Machine-learning estimates, not calculations

crystal & symmetry & case & functional & remark & result \\
\hline
alpha-Al$_2$O$_3$ & - & Ta-Be pair (Ta$_{\mathrm{Al}}$–Be$_{\mathrm{Al}}$) & ML-HSE06 & - & association energy for Be$_{\mathrm{Al}}^{1-}$ + Ta$_{\mathrm{Al}}^{1+}$ -> (Be$_{\mathrm{Al}}$–Ta$_{\mathrm{Al}}$)$^{0}$ (positive if bound) 0.8 eV \\
ZnTe & F-43m & Ta migration by the interstitial mechanism, zinc-blende, charge +1 & ML-predicted r2SCAN & - & migration barrier 1.31 eV \\
C & Fd-3m & S on C's site next to interstitial Be & estimated HSE06 & - & association energy for S$_{\mathrm{C}}^{1+}$ + Be$_{\mathrm{i}}^{0}$ -> (S$_{\mathrm{C}}$–Be$_{\mathrm{i}}$)$^{1+}$ (positive if bound) 1.24 eV \\
wurtzite AlN & P63mc & Ag on Al's site next to Ta on Al's site & ML-predicted HSE06 & shallow levels aren't counted & trap level E$_t$ − E$_v$ (2+/1+) 0.28 eV \\
monoclinic HfO$_2$ & P2$_1$/c, no. 14 & Mo-Lu pair (Mo$_{\mathrm{Hf}}$–Lu$_{\mathrm{Hf}}$) & estimated HSE06 & - & association energy for Fermi energy at mid-gap (positive if bound) 0.3 eV \\
ZnGaInO$_4$ & P2/m, no. 10 & vacancy-Ga pair (Va$_{\mathrm{Zn}}$–Ga$_{\mathrm{In}}$), ordered alloy phase & surrogate HSE06 & shallow levels aren't counted & trap level E$_t$ − E$_v$ (1+/2−) 1.23 eV \\
GaP & F-43m, no. 216 & diffusion of interstitial vanadium, zinc-blende, 1+ charge state & ML-HSE06 & - & migration barrier 1.09 eV \\
BAs & F-43m, no. 216 & diffusion of interstitial Mn, zinc-blende, 1+ charge state & ML-predicted HSE06 & - & migration barrier 1.96 eV \\
4H-SiC & - & Li-vacancy pair (Li$_{\mathrm{i}}$–Va$_{\mathrm{Si}}$) & ML-estimated HSE06 & shallow levels aren't counted & trap level E$_t$ − E$_v$ (1+/0) 0.22 eV \\
Si3N4 & P63/m & Y migration by the interstitial mechanism, β-phase, charge +3 & ML-estimated r2SCAN & - & migration barrier 0.29 eV \\
wurtzite GaN & - & Fe-Zn pair (Fe$_{\mathrm{i}}$–Zn$_{\mathrm{Ga}}$) & ML-predicted HSE06 & - & association energy for Zn$_{\mathrm{Ga}}^{0}$ + Fe$_{\mathrm{i}}^{2+}$ -> (Zn$_{\mathrm{Ga}}$–Fe$_{\mathrm{i}}$)$^{2+}$ (positive if bound) 1.64 eV \\
ZnSe & F-43m, no. 216 & diffusion of interstitial Ga, zinc-blende, 1- charge state & ML-r2SCAN & - & migration barrier 0.91 eV \\